Surrogate-model predictions

| compound | functional | remark | work of separation [J/m²] |
|---|---|---|---|
| Cmme Pb2OClF(111) on R-3m Sr2NI(11-20) | ML-predicted r²SCAN+rVV10 | - | 0.98 |
| tetragonal Pd4S(100)/hexagonal MoSe2(0001) stack | ML-predicted r²SCAN+rVV10 | this method failed a lab check: work of separation | 1.16 |